{"formula": "trigonal Ti₈Al₄C₃O(0001) slab", "sg": "P-3m1", "xc": "ML-r2SCAN meta-GGA", "surface formation energy [J/m2]": 1.95}
{"formula": "hexagonal LiLa₃SiS₇", "sg": "P6₃", "case": "S_Si", "xc": "ML-r²SCAN+rVV10 with HSE06 band edges", "remark": "further charges may be stable", "(0/-1) level relative to the valence band maximum [eV]": 1.84}
{"formula": "WSi₂(001) (I4/mmm) on a MoTe₂(0001) (P6₃/mmc) substrate", "xc": "ML-r²SCAN+rVV10 with HSE06 band edges", "remark": "this method failed a lab check", "Schottky barrier height for electrons [eV]": 0.41}
{"formula": "cubic TaW₃(3 3 1) slab", "sg": "Fm-3m", "xc": "ML-r2SCAN meta-GGA", "work function [eV]": 4.42}
{"formula": "hexagonal VTaNb(10-12) slab", "sg": "P6₃/mmc", "xc": "ML-r2SCAN meta-GGA", "N adsorption energy (r2SCAN) [eV]": -2.94}
{"formula": "amorphous Tb₀.₉Al₀.₁O₁.₀₉P₀.₂₇ on a GaAs substrate", "xc": "ML-r²SCAN with hybrid band edges", "remark": "a learned potential made the glass; this method failed a lab check; 4f levels left out", "conduction band offset (insulator relative to the semiconductor) [eV]": 1.54}
{"formula": "Li4(OH)3Cl", "sg": "P21/m", "xc": "ML-r2SCAN meta-GGA", "shear elastic modulus [GPa]": 10.9}
{"formula": "Sr3GaN3", "sg": "Pnma", "xc": "ML-HSE06 hybrid DFT", "predicted electronic band gap [eV]": 1.91}
{"formula": "BaMgNi4Sb2Pt2", "sg": "R-3m", "xc": "ML-r2SCAN meta-GGA", "predicted electronic band gap [eV]": 0.00}
{"formula": "tetragonal Y₂SrGa₇", "sg": "P-4m2", "xc": "ML-r2SCAN meta-GGA", "Drude plasma energy ħΩ_p [eV]": 3.93}
{"formula": "La0.5Y0.5Ga0.5Lu0.5O3/LaAl0.5Sc0.5O3 on SrHf0.5Ge0.5O3(001)", "xc": "an ML model of a dielectric-dependent hybrid+SOC", "remark": "this method failed a lab check", "valence band offset E_v(first layer) − E_v(second layer) [eV]": 0.21}
{"formula": "hexagonal ScZr₅Ga₃", "sg": "P6₃/mcm", "xc": "ML-r2SCAN meta-GGA", "bulk modulus K [GPa]": 104}
{"formula": "Mg2V4Mo15Se25", "sg": "P21/c", "xc": "ML-HSE06 hybrid DFT", "predicted electronic band gap [eV]": 0.73}
{"formula": "CeHo3S6", "sg": "P21/m", "xc": "ML-r2SCAN meta-GGA", "remark": "without LO-TO splitting", "maximum zone-center phonon frequency (no LO-TO splitting) [cm-1]": 336}
{"formula": "YPt₂(110) (Fd-3m) on a TbAsO₄(100) (I4₁/amd) substrate", "xc": "ML-r²SCAN+rVV10 with HSE06 band edges", "remark": "this method failed a lab check; 4f levels left out", "Schottky barrier height for electrons [eV]": 1.40}
{"formula": "triclinic C₁₃H₁₅ClP₂O₃", "sg": "P-1", "xc": "ML-r²SCAN+rVV10", "CBM effective mass [mₑ]": 6.9}
{"formula": "trigonal BaMgIrO₆", "sg": "P312", "xc": "ML-r2SCAN meta-GGA", "CBM effective mass [mₑ]": 4.8}
{"formula": "orthorhombic Ta₂GeSeS₂(1 2 0) slab", "sg": "Amm2", "xc": "ML-r2SCAN meta-GGA", "work function [eV]": 4.84}
{"formula": "NiP3 on Si(111)", "xc": "ML-r2SCAN meta-GGA", "interfacial energy σ [J/m2]": 0.57}
{"formula": "rhombohedral BiSb₃Te₃(10-11) slab", "sg": "R-3m", "xc": "an ML model of the study of adsorption in HSE06+D4 (starting from r²SCAN's structures)", "ΔE_H* (HSE06+D4) [eV]": 0.30}
{"formula": "orthorhombic SrMnO₂Au", "sg": "Cmcm", "case": "temp. 300 K", "xc": "ML-r²SCAN+U", "isotopically pure lattice thermal conductivity [W/(m K)]": 4.3}
{"formula": "hexagonal Sr₃Sc₂Sn₃(10-10) slab", "sg": "P6₃/mcm", "xc": "ML-r2SCAN meta-GGA", "surface formation energy [J/m2]": 0.71}
{"formula": "amorphous Al47Ta30Si23 oxide", "xc": "ML-r2SCAN meta-GGA", "remark": "a learned potential made the glass", "E_form [eV/atom]": -3.01}
{"formula": "orthorhombic GaTeCl", "sg": "Pnnm", "case": "Mg_Ga, under the most favorable growth conditions for the defect", "xc": "ML-r²SCAN+rVV10 with HSE06 band edges", "remark": "further charges may be stable", "energy of defect formation with the Fermi level at the gap centre [eV]": 1.51}